Surrogate-model predictions

GeO2 (P42/mnm), Pt migration by the interstitial mechanism, rutile, charge 0 by ML-predicted r2SCAN meta-GGA => migration barrier 0.8 eV
zinc-blende ZnSe (F-43m, cubic), tantalum diffusing interstitially, charge state +4 by surrogate r2SCAN meta-GGA => migration barrier 1.58 eV
monoclinic ZrO2 (P2_1/c, monoclinic), chromium diffusing interstitially, charge state +2 by surrogate r2SCAN meta-GGA => migration barrier 2.7 eV
orthorhombic Si2N2O (Cmc2_1, orthorhombic), v_N-mediated C_N diffusion, charge state +2 by ML-estimated HSE06 hybrid DFT => migration barrier 3.9 eV
bcc Ta (Im-3m, cubic), v_Ta-mediated H_Ta diffusion by ML-r2SCAN meta-GGA => migration barrier 0.77 eV
hcp Ru (P6_3/mmc, hexagonal), v_Ru-mediated Cu_Ru diffusion by ML-r2SCAN meta-GGA => migration barrier 2.06 eV
orthorhombic YF3 (Pnma, orthorhombic), gold diffusing interstitially, charge state -1 by ML-predicted r2SCAN meta-GGA => migration barrier 1 eV
CdTe (F-43m), Ti migration by the interstitial mechanism, zinc-blende, charge 0 by ML-r2SCAN meta-GGA => migration barrier 0.9 eV
diamond-cubic C (Fd-3m, cubic), v_C-mediated Mo_C diffusion, charge state -1 by estimated HSE06 hybrid DFT => migration barrier 8.57 eV
WC-type TaN (P-6m2, hexagonal), v_N-mediated Cu_N diffusion by ML-estimated r2SCAN meta-GGA => migration barrier 4.69 eV
Al2O3 (C2/m), S migration by the interstitial mechanism, θ-phase, charge +2 by estimated r2SCAN meta-GGA => migration barrier 0.75 eV
zinc-blende ZnTe (F-43m, cubic), lutetium diffusing interstitially, charge state +1 by ML-r2SCAN meta-GGA => migration barrier 1.31 eV
rock-salt MgO (Fm-3m, cubic), nickel diffusing interstitially, charge state +1 by ML-estimated HSE06 hybrid DFT => migration barrier 0.28 eV
ZrN (Fm-3m), Pd migration by the vacancy mechanism, rock-salt, on Zr's site, paired with a vacancy of Zr by ML-r2SCAN meta-GGA => migration barrier 3.11 eV
LiTaO3 (R3c), Au migration by the interstitial mechanism, rhombohedral, charge +3 by ML-r2SCAN meta-GGA => migration barrier 2.23 eV
GaAs (F-43m), Te migration by the interstitial mechanism, zinc-blende, charge +1 by ML-predicted HSE06 hybrid DFT => migration barrier 1.08 eV